InGa3P4 (P-43m, cubic), Zn atom occupying a Ga lattice site (ZnGa) | ML-r2SCAN, against HSE06's band edges | distance of the deepest charge transition level from the closer band edge 0.15 eV
CaMo2O7 (P21, monoclinic), P atom occupying a Mo lattice site (PMo) | ML-r2SCAN, against HSE06's band edges | distance of the deepest charge transition level from the closer band edge 2.0 eV
Rh2O3(II)-type indium oxide, Fe atom occupying an In lattice site (FeIn) | ML-r2SCAN, against HSE06's band edges | distance of the deepest charge transition level from the closer band edge 0.8 eV
Nd2EuS4 (I-42d), interstitial Co | ML-r2SCAN+rVV10, against HSE06's band edges (remark: 4f levels left out) | distance of the deepest charge transition level from the closer band edge 0.6 eV
In6Al6SbAs11 (P2221), interstitial H | ML-r2SCAN+rVV10, against HSE06's band edges | distance of the deepest charge transition level from the closer band edge 0.5 eV
Bi2Al4O9 (Pbam, orthorhombic), Cu atom occupying an Al lattice site (CuAl) | ML-r2SCAN, against HSE06's band edges | distance of the deepest charge transition level from the closer band edge 1.5 eV
InAlP2 (P-4m2, tetragonal), Ta interstitial (Ta_i) | ML-r2SCAN, against HSE06's band edges | distance of the deepest charge transition level from the closer band edge 0.9 eV
In3Ga5O12 (Ia-3d), interstitial Pd | ML-r2SCAN, against HSE06's band edges | distance of the deepest charge transition level from the closer band edge 1.4 eV
BN (boron nitride) (P63/mmc, hexagonal), C atom occupying a B lattice site (CB) | ML-r2SCAN+rVV10, against HSE06's band edges | distance of the deepest charge transition level from the closer band edge 1.4 eV
ZrSnO3 (R-3, rhombohedral), vanadium atom occupying a Zr lattice site | ML-r2SCAN+rVV10, against HSE06's band edges | distance of the deepest charge transition level from the closer band edge 1.0 eV
AlGe29O29N (P31m, trigonal), O vacancy (VO) | ML-r2SCAN, against HSE06's band edges | distance of the deepest charge transition level from the closer band edge 0.9 eV
Cs2KRb2GaBr8 (Pnma, orthorhombic), Se atom occupying a Br lattice site (SeBr) | ML-r2SCAN+rVV10, against HSE06's band edges | distance of the deepest charge transition level from the closer band edge 2.0 eV
CaMgTi2O6 (R3, rhombohedral), Zn interstitial (Zn_i) | ML-r2SCAN, against HSE06's band edges | distance of the deepest charge transition level from the closer band edge 1.2 eV
Hf3O3N2 (Cmcm, orthorhombic), Sc atom occupying a Hf lattice site (ScHf) | ML-r2SCAN, against HSE06's band edges | distance of the deepest charge transition level from the closer band edge 0.8 eV
KBiW2O8 (potassium bismuth tungstate) (C2/c, monoclinic), As atom occupying an O lattice site (AsO) | ML-r2SCAN, against HSE06's band edges | distance of the deepest charge transition level from the closer band edge 1.6 eV
Cd4SeS3 (Pmn21, orthorhombic), Cu interstitial (Cu_i) | ML-r2SCAN, against HSE06's band edges | distance of the deepest charge transition level from the closer band edge 0.29 eV
Sr5Se4 (P21/c, monoclinic), Ni interstitial (Ni_i) | ML-r2SCAN+rVV10, against HSE06's band edges | distance of the deepest charge transition level from the closer band edge 0.33 eV
LuTaO4 (lutetium tantalate) (P2/c, monoclinic), Cu interstitial (Cu_i) | ML-r2SCAN, against HSE06's band edges | distance of the deepest charge transition level from the closer band edge 2.3 eV
Ca2AcSbO6 (P21/c, monoclinic), antisite Ac on the Sb sublattice (AcSb) | ML-r2SCAN+rVV10, against HSE06's band edges | distance of the deepest charge transition level from the closer band edge 1.7 eV
Ti(CO3)2 (titanium(IV) carbonate) (P21/c, monoclinic), H interstitial (H_i) | ML-r2SCAN+rVV10, against HSE06's band edges | distance of the deepest charge transition level from the closer band edge 0.5 eV
Bi24V2O41 (P222, orthorhombic), Zr atom occupying a vanadium lattice site (Zr_V) | ML-r2SCAN, against HSE06's band edges | distance of the deepest charge transition level from the closer band edge 0.6 eV
Na3Li3BeSe4 (P63mc, hexagonal), Al atom occupying a Be lattice site (AlBe) | ML-r2SCAN, against HSE06's band edges | distance of the deepest charge transition level from the closer band edge 1.0 eV
AgGaSeS (Cc, monoclinic), As atom occupying a S lattice site (AsS) | ML-r2SCAN+rVV10, against HSE06's band edges | distance of the deepest charge transition level from the closer band edge 0.7 eV
KBaNbS4 (Pnma, orthorhombic), H interstitial (H_i) | ML-r2SCAN+rVV10, against HSE06's band edges | distance of the deepest charge transition level from the closer band edge 1.1 eV